Approximate values: calculated results with some random noise added.

The table lists the approximate r2SCAN segregation energy (from the interior of AlAs) for Al- or Ga-site Mg at the AlAs-on-GaAs(001) interface (at a coverage of 1.56 × 10¹⁴ atoms cm⁻²) as about -0.14 eV.
The segregation energy (from the interior of Ge) obtained with approximate HSE06 for an interstitial Cl atom at the GaAs-on-Ge(110) interface (at a coverage of 1.46 × 10¹⁴ atoms cm⁻²) is about -0.44 eV.
The table lists the approximate r2SCAN segregation energy (from the interior of GaN) for Al- or Ga-site In at the Al$_{0.25}$Ga$_{0.75}$N-on-GaN(0001) interface (at a coverage of 2.85 × 10¹⁴ atoms cm⁻²) as -0.11 eV.
In the approximate r2SCAN description of the Ge/Si(001) heterojunction with Sn on an interfacial Ge or Si site (at a coverage of 1.69 × 10¹⁴ atoms cm⁻²), the segregation energy (from the interior of Si) is about -0.10 eV.
Evaluating the segregation energy (from the interior of Si) for Si$_{0.5}$Ge$_{0.5}$ on (111) Si with Be substitution for either Ge or Si at the interface (at a coverage of 1.95 × 10¹⁴ atoms cm⁻²) (remark: the alloy is an ordered stand-in) with approximate HSE06 gives about -0.6 eV.
With exchange and correlation described by approximate HSE06, the segregation energy (from the interior of Si) for substitutional Tl on Ge or Si sites at the Si/Si$_{0.75}$Ge$_{0.25}$(001) heterointerface (at a coverage of 1.66 × 10¹⁴ atoms cm⁻²) (remark: the alloy is an ordered stand-in) is -0.26 eV.
For reference, the approximate HSE06 segregation energy (from the interior of Si) for Si$_{0.5}$Ge$_{0.5}$ on (111) Si with Ga substitution for either Ge or Si at the interface (at a coverage of 1.95 × 10¹⁴ atoms cm⁻²) (remark: the alloy is an ordered stand-in) is -0.31 eV.
Within approximate r2SCAN, the segregation energy (from the interior of Ge) for P in place of Ge or Si at the interface of Ge on Si0.25Ge0.75(001) (0.79×10¹⁴ per cm²) (remark: the alloy is an ordered stand-in) comes to -0.02 eV.
Using approximate HSE06, we find that the segregation energy (from the interior of InP) for O in place of As or P at the interface of In0.5Ga0.5As on InP(001) (1.43×10¹⁴ per cm²) is -0.1 eV.
Question: For F as an interstitial at the interface of Si0.5Ge0.5 on Si(110) (0.6×10¹⁴ per cm²) (remark: the alloy is an ordered stand-in), what is the segregation energy (from the interior of Si) in approximate r2SCAN? Answer: about -0.05 eV.
If approximate r2SCAN is used for substitutional Sn on Ge or Si sites at the Si/Si$_{0.75}$Ge$_{0.25}$(001) heterointerface (at a coverage of 0.41 × 10¹⁴ atoms cm⁻²) (remark: the alloy is an ordered stand-in), the resulting segregation energy (from the interior of Si) is about -0.01 eV.
